Estimated by a model fitted to DFT

According to surrogate r²SCAN+rVV10, the Cr2AlC(10-10)/Pb2OClF(001) interface (remark: this method failed a lab check: work of separation) has a W_sep of 0.75 J m⁻². At the surrogate r²SCAN+rVV10 level, the NbB2(10-11)/YNiSb(100) interface (remark: this method failed a lab check: work of separation) shows a W_sep of 2.41 J m⁻². At the surrogate r²SCAN+rVV10 level, P-3m1 SnSe2(0001) on P63mc ZnS(0001)A [4H polytype] shows a W_sep of 0.19 J m⁻². At the surrogate r²SCAN+rVV10 level, Fm-3m Fe3Al(110) on Fm-3m K2SiF6(110) (remark: this method failed a lab check: work of separation) shows a W_sep of 0.45 J m⁻². At the surrogate r²SCAN+rVV10 level, P6/mmm SrAg5(0001) on P63/mmc WS2(0001) (remark: this method failed a lab check: work of separation) shows a W_sep of 0.85 J m⁻². According to surrogate r²SCAN+rVV10, the Ni3Sn4(20-1)/In(101) interface has a W_sep of 1.74 J m⁻². According to surrogate r²SCAN+rVV10, the ZrH2(101)/Ti2GaN(0001) interface has a W_sep of 3.28 J m⁻². At the surrogate r²SCAN+rVV10 level, the Zr3AlN(001)/BiInO3(010) interface (remark: this method failed a lab check: work of separation) shows a W_sep of 3.99 J m⁻². At the surrogate r²SCAN+rVV10 level, the TaO2(100)/Bi(01-12) interface shows a W_sep of 0.37 J m⁻². According to surrogate r²SCAN+rVV10, the Na3OCl(100)/SnS2(0001) interface has a W_sep of 0.48 J m⁻². At the surrogate r²SCAN+rVV10 level, the RuO2(110)/NbB(010) interface shows a W_sep of 5.44 J m⁻². According to surrogate r²SCAN+rVV10, Pm-3n Nb3Te(110) on P63/mmc Tc(10-10) has a W_sep of 4.96 J m⁻². At the surrogate r²SCAN+rVV10 level, the LiI(100)/ZnFe2O4(100) interface shows a W_sep of 1.14 J m⁻². At the surrogate r²SCAN+rVV10 level, the FeRh(100)/SiSe2(010) interface (remark: this method failed a lab check: work of separation) shows a W_sep of 1.88 J m⁻². According to surrogate r²SCAN+rVV10, the Nb(111)/BiTi8O7(010) interface has a W_sep of 2.5 J m⁻². At the surrogate r²SCAN+rVV10 level, the Ni(111)/In(001) interface shows a W_sep of 2.47 J m⁻².